Formula, Functional, Remark, Energy of formation (E_form) [eV per atom]
amorphous Sc41Sb28Mg25Ti6 oxide, ML-r2SCAN meta-GGA, a learned potential made the glass, -2.85
melt-quenched amorphous Al2O3-La2O3-SiO2 (molar ratio 41.5:28:30.5), ML-r2SCAN meta-GGA, a learned potential made the glass, -3.32